Machine-learning estimates for known or invented materials (not first-principles results):

According to ML-r2SCAN meta-GGA, orthorhombic La<sub>3</sub>Nb<sub>3</sub>Pt<sub>2</sub>PbO<sub>18</sub> (Imm2, #44) has an electronic dielectric permittivity ε<sub>el</sub> (r2SCAN meta-GGA) of 6.26.